Estimated by a model fitted to DFT

Within ML-predicted HSE06 hybrid DFT, interstitial H next to interstitial vanadium (V, which isn't a vacancy) in 4H-SiC (P63mc) is found to have a binding energy (positive if they attract) (H_i(+1) + vanadium_i(+1) → H_i–vanadium_i(+2)) of 1.26 eV.